formula & space group & case & method & remark & result \\
\hline
monoclinic CuAlTeSe & Cc, monoclinic & - & ML-DFT (r2SCAN) & without LO-TO splitting & ω_max(Γ) 346 1/cm \\
monoclinic Ga₄TiO₈ & C2/m, monoclinic & Hᵢ defect & an ML model of the study of a defect (r2SCAN, against HSE06's band edges) & further charges may be stable & mid-gap defect formation energy in the most favourable chemical-potential limit -0.46 eV \\
triclinic C₆H₁₁I₃N₂ & P-1, triclinic & - & ML-r2SCAN+rVV10 & - & m_h* 2.46 m_0 \\
tetragonal Tl₆In₃FeNi & P4/mmm, tetragonal & - & ML-r2SCAN, quasi-harmonic to first order & - & direction-averaged linear expansion coefficient α_L(300 K) computed with the r2SCAN functional 25.3 ×10⁻⁶ K⁻¹ \\
MgMo on amorphous HfO2 & - & - & ML-DFT (r2SCAN) & a learned potential made the glass; this method failed a lab check & effective work function 3.32 eV \\
monoclinic Li₂CuBi₂O₄F₆·2H₂O & P2₁/c, monoclinic & - & ML-DFT (r2SCAN) & - & m_h* 15.3 m_0 \\
non-crystalline SbSeS (atomic ratio Sb:Se:S = 18:54:28) & - & - & ML-r2SCAN+rVV10 & a learned potential made the glass & per-atom formation energy -0.01 eV atom⁻¹ \\
CoRuCu & P3m1 & - & ML-r2SCAN, quasi-harmonic to first order & - & direction-averaged linear expansion coefficient α_L(300 K) computed with the r2SCAN functional 11.1 ×10⁻⁶ K⁻¹ \\
amorphous SiO₂/HfO₂ gate stack with 50% Al–50% Gd oxide dipole layer & - & - & ML-DFT (r2SCAN) & a learned potential made the glass; this method failed a lab check; the HfO2 is largely crystalline & V_t shift -0.207 V \\
ZnS₀.₂₅Se₀.₁₂₅Te₀.₆₂₅/AlAs₀.₃₁₂₅Sb₀.₆₈₇₅ heterojunction, (110) orientation, at the in-plane lattice constant of InAs & - & - & ML-HSE06+SOC & this method failed a lab check & hole barrier from ZnS₀.₂₅Se₀.₁₂₅Te₀.₆₂₅ into AlAs₀.₃₁₂₅Sb₀.₆₈₇₅ -0.46 eV \\
TiN(001) on KBr(110) (rock salt structure) & - & - & ML-r2SCAN+rVV10 with HSE06 band edges & - & electron barrier height 1.32 eV \\
triclinic NaSm(Ge₂O₄)(SO₃)·3H₂O & P-1, triclinic & - & ML-r2SCAN+rVV10 & - & m_e* 0.55 m_0 \\